Surrogate-model predictions

surrogate r²SCAN run on bixbyite Sc2O3 (#206), interstitial Y (Y(i)) diffusion, +3 charge state finished: migration barrier = 2.11 eV